Machine-learning estimates, not calculations

With ML-estimated HSE06, we obtain for a complex of Ta on the Hf site and substitutional Te on the O sublattice in polar orthorhombic HfO2 [Pca21] (remark: shallow levels aren't counted) a -1/-2 thermodynamic level below the CBM of 0.92 eV.